Surrogate-model predictions

Within ML-predicted HSE06, an O dopant on a N site adjacent to a Sb dopant on an Al site (O_N–Sb_Al) in wurtzite aluminum nitride in P63mc (remark: shallow levels aren't counted) is found to have a (+/-) thermodynamic transition level above the valence band edge of 4.44 eV.

Within ML-HSE06, F at an interstitial site adjacent to vanadium at an interstitial site in low quartz (silica) (remark: shallow levels aren't counted) is found to have a (0/-) thermodynamic transition level above the valence band edge of 6.72 eV.

Interstitial Co next to interstitial N in rhombohedral LaAlO3 in R-3c was studied in surrogate HSE06 (remark: shallow levels aren't counted), where its (0/-) thermodynamic transition level above the valence band edge equals 4.54 eV.

Within estimated HSE06, a F dopant on a C site adjacent to a Mg dopant on a Si site (F_C–Mg_Si) in 4H-silicon carbide (remark: shallow levels aren't counted) is found to have a (0/-) thermodynamic transition level above the valence band edge of 1.88 eV.